## crystalline BaAlN2/a-HfSiO4 interface
ML-DFT-r2SCAN results
remark: a learned potential made the glass
ideal work of separation with unrelaxed surfaces: 2.1 J/m²

## AlTaCl8 (Cmcm), (112) surface, from the bulk band edges
ML-DFT-HSE06 results
VBM depth below vacuum: 8.6 eV

## Immm Nb3B4(001) on Imma Zn2SnO4(010) [spinel (110)]
ML-r2SCAN+rVV10 with HSE06 band edges results
remark: this method failed a lab check
φBn: 0.0 eV

## BaF2(111) on TiO2(100) [P42/mnm]
ML-r2SCAN+rVV10 with HSE06 band edges results
valence band lineup (BaF2 measured from TiO2): -2.2 eV

## tetragonal Tl3VO5 (P4/nmm)
ML-r2SCAN+U and HSE06 results
static relative permittivity: 23

## tetragonal Hf2VGe2 (P4/mbm), Va_Ge (q = 0), Ge-rich
ML-DFT-r2SCAN results
ΔEf: 3.3 eV

## Ru3Mn/a-SiO2 interface
ML-DFT-r2SCAN results
remark: a learned potential made the glass
ideal work of separation with unrelaxed surfaces: 0.9 J/m²

## rhombohedral Y8CP3Se3 (R-3m), Vac_Se (q = 0), Se-rich
ML-DFT-r2SCAN results
ΔEf: 4.8 eV

## amorphous zinc-zirconium-boron (66 at.% Zn, 20 at.% Zr and 14 at.% B)
ML-DFT-r2SCAN results
remark: a learned potential made the glass
formation energy per atom: -0.1 eV atom⁻¹

## amorphous germanium-selenium-sulfur (37 at.% Ge, 48 at.% Se and 15 at.% S)
an ML model of a learned potential results
density: 3.9 g/cm³

## Nb3V2Ni (Cmmm)
ML-DFT-r2SCAN results
Drude plasma frequency: 3.7 eV

## triclinic SrMg7Cr4Mo12O32 (P-1)
ML-r2SCAN+U results
ΔEf: -2.3 eV atom⁻¹